Estimated by a model fitted to DFT

polar orthorhombic HfO2, F on O's site next to interstitial Cu | estimated HSE06 | association energy for F_O(+1) + Cu_i(+1) → F_O–Cu_i(+2): -0.06 eV
α-Al2O3, In_Al-H_i pair | ML-HSE06 | energy gain upon In_Al(0) + H_i(+1) → In_Al–H_i(+1): 0.15 eV
β-Ga2O3, complex of a F_O substitution and Sc in place of one Ga atom | ML-HSE06 | fixed-charge binding energy for F_O(+1) + Sc_Ga(0) → F_O–Sc_Ga(+1): 0.08 eV